All results below come from a machine-learned surrogate that estimates what the named method would give; none is a calculation or measurement. Some random noise has been added.

Surrogate r2SCAN+rVV10 work of adhesion (energy per area to part the interface into relaxed surfaces, leaving the impurity where the energy is lower) for rock salt-type NbC(110) coated with Au(111), with 0.92 ML of Cl at the boundary (remark: this method has passed no lab check, and failed one on pairs that react): 1.2 J/m².
With surrogate r2SCAN+rVV10, the relaxed work of separation for Cu(111) on anti-rutile-type Ti2N(111) with F at 6.2 atoms per nm² trapped beneath the film (remark: this method has passed no lab check, and failed one on pairs that react) is 0.43 J/m².
Surrogate r2SCAN puts the separation energy per unit area (after relaxation, impurity kept on the side that minimizes the energy) for the interface between CuAu(101) and B-ended aluminium diboride-type NbB2(0001) containing a sheet density of 1.1e15 Cl atoms per cm² (remark: not checked against measurements) at about 0.74 J/m2.
The impurity-modified work of separation obtained with surrogate r2SCAN+rVV10 for the Pt(001)/corundum-type In2O3(0001) stack with 1.2e15 S atoms per square centimetre between the layers (remark: this method failed a lab check: a work of adhesion's change between two substrates) is 0.5 J/m².
Surrogate r2SCAN | the Rh(001)/LaAlO3(10-10) (rhombohedral perovskite structure) stack with 1.1e15 Ti atoms per square centimetre between the layers (remark: not checked against measurements) | separation energy per unit area (after relaxation, impurity kept on the side that minimizes the energy) | 2.2 J/m²
Evaluating the relaxed film-substrate work of separation for a film of Os(0001) on CrB-type VB(111) with Mn at a coverage of 3/4 ML at the interface (remark: this method has passed no lab check, and failed one on pairs that react) with surrogate r2SCAN+rVV10 gives 5.9 J/m².
Property: interfacial work of separation; system: Rh(001) on delafossite-type PtCoO2(01-12) with B at 0.75 monolayer coverage where the two meet (remark: not checked against measurements); surrogate r2SCAN value: 2.2 J/m2.
